These calculated values have been blurred a little, so none is exact.

For a film of nickel(111) on aluminum fluoride (11−20), we find the approximate r2SCAN+rVV10 with HSE06 band edges electron barrier to be 1.58 eV.
For the electron barrier of an a-Hf0.8Si0.2O2/silicon gate stack (remark: a learned potential made the glass; this method failed its lab check), approximate r2SCAN with hybrid band edges yields 1.7 eV.
Going by approximate r2SCAN with HSE06 band edges, the electron barrier for NiSi2 on Ga2AsP(001) (remark: this method failed a lab check: a barrier's change between two contacts on one III–V crystal; this method failed a lab check: a barrier's change between two nitrides or other such compounds on Si or Ge) should be about 1.4 eV.
The approximate r2SCAN with HSE06 band edges data give the electron barrier for gallium nitride (10-10) contacted by rhodium (remark: this method failed its lab check) as 1.53 eV.
The electron barrier for zinc oxide (0001) contacted by Pt2Ga3 (remark: this method failed its lab check), according to approximate r2SCAN with HSE06 band edges, is 0.21 eV.
Going by approximate r2SCAN with HSE06 band edges, the electron barrier for diamond(110) contacted by copper disulfide (remark: this method failed its lab check) should be 3.03 eV.
For a P4/mmm manganese aluminum (001)/I-42d zinc tin antimonide (100) stack (remark: this method failed a lab check: a barrier's change between two metals on one substrate), we find the approximate r2SCAN+rVV10 with HSE06 band edges electron barrier to be about 0.09 eV.
Based on approximate r2SCAN with HSE06 band edges, the electron barrier for In2AsP(001) contacted by Y5Si3 (remark: this method failed its lab check) is estimated at about -0.2 eV.
According to approximate r2SCAN+rVV10 with HSE06 band edges, the electron barrier for a Pmmn Cu3Sn(001)/I4/mmm bismuth oxyselenide (112) stack (remark: this method failed a lab check: a barrier's change between two metals on one substrate) equals about -0.38 eV.
Note that the approximate r2SCAN with HSE06 band edges electron barrier for InGaP2(001) contacted by scandium monosilicide (remark: this method failed a lab check: a barrier's change between two contacts on one III–V crystal; this method failed a lab check: a barrier's change between two nitrides or other such compounds on Si or Ge) is about 0.74 eV.
At the approximate r2SCAN with HSE06 band edges level, the electron barrier for aluminum arsenide (110) contacted by strontium (remark: this method failed a lab check: a barrier's change between two contacts on one III–V crystal; this method failed a lab check: a barrier's change between two nitrides or other such compounds on Si or Ge) is 0.8 eV.
The approximate r2SCAN with HSE06 band edges electron barrier for gallium nitride (0001) contacted by Re3B (remark: this method failed its lab check) is about 1.08 eV.
